Compound & Space group & System & Method & Vacuum work function [eV] \\
\hline
tetragonal Y6Ge3N2 & I4/mmm & (101)-oriented surface & ML-r²SCAN & 2.78 \\
cubic AlInNb6 & Pm-3 & (201)-oriented surface & ML-r²SCAN & 4.11 \\
tetragonal PdIr4Sc5 & P4/mmm & (211)-oriented surface & ML-GGA-PBEsol & 3.63 \\
hexagonal W3SiN5 & P-62m & (11-21)-oriented surface & ML-r²SCAN & 4.66 \\
tetragonal Al2CoMn & I4/mmm & (213)-oriented surface & ML-r²SCAN & 4.26 \\
rhombohedral TiPbS2 & R-3m & (10-14)-oriented surface & ML-r2SCAN+rVV10 & 4.31 \\
orthorhombic TaTi2O2N & Amm2 & (010)-oriented surface & ML-GGA-PBEsol & 3.93 \\
tetragonal MgInTa2 & P42/mmc & (213)-oriented surface & ML-r²SCAN & 3.98 \\
rhombohedral CaBaSi4 & R-3 & (11-20)-oriented surface & ML-r²SCAN & 3.39 \\
orthorhombic TaZrP & Pnma & (210)-oriented surface & ML-r2SCAN+rVV10 & 4.06 \\
monoclinic iron(III) telluride & C2/m & (20-1)-oriented surface & ML-r²SCAN & 4.83 \\
orthorhombic PtPdTe & Pmma & (001)-oriented surface & ML-r2SCAN+rVV10 & 4.48 \\
tetragonal Ag2Cr3 & I4/mmm & (001)-oriented surface & ML-r²SCAN & 3.95 \\
ThC & Cmcm & (021) surface & ML-r2SCAN+rVV10 & 2.79 \\
hexagonal Cu2W & P63/mmc & (10-12)-oriented surface & ML-r²SCAN & 4.53 \\
tetragonal Rh8Mg & I4/mmm & (101)-oriented surface & ML-r²SCAN & 4.50 \\
cubic BiRhZr6 & Pm-3 & (221)-oriented surface & ML-r²SCAN & 3.41 \\
cubic Be13Dy & Fm-3c & (110)-oriented surface & ML-r²SCAN & 4.26 \\
monoclinic InSc6S3 & P21/m & (013)-oriented surface & ML-r²SCAN & 3.44 \\
AuPdIn & Pnma & (011) surface & ML-r²SCAN & 4.48 \\
monoclinic Zn2La6N & P21/c & (001)-oriented surface & ML-r²SCAN & 2.64 \\
orthorhombic CoZrGe & Pnma & (120)-oriented surface & ML-r²SCAN & 3.94 \\
orthorhombic ZnRhHf & Cmcm & (001)-oriented surface & ML-r2SCAN+rVV10 & 4.26 \\
CaIn3 & P63/mmc & (0001) surface & ML-r²SCAN & 3.51 \\
orthorhombic Rh3Fe8Mn & Pmmm & (113)-oriented surface & ML-r²SCAN & 4.66 \\
GaAl & Pm-3m & (221) surface & ML-r²SCAN & 4.16 \\
tetragonal Au2Na2K & P42/mnm & (112)-oriented surface & ML-r²SCAN & 2.34 \\
rhombohedral Co3FeTb2 & R-3m & (0001)-oriented surface & ML-r²SCAN & 2.71 \\
cubic HgSc3N & Pm-3m & (211)-oriented surface & ML-r2SCAN+rVV10 & 2.95 \\
Er2ZrGe3 & Cmcm & (010) surface & ML-r²SCAN & 2.73 \\
Sc7AlCS2N2 & P-3m1 & (0001) surface & ML-r²SCAN & 4.43 \\
DySc2Nb3N6 & P63/mcm & (11-20) surface & ML-r²SCAN & 3.20 \\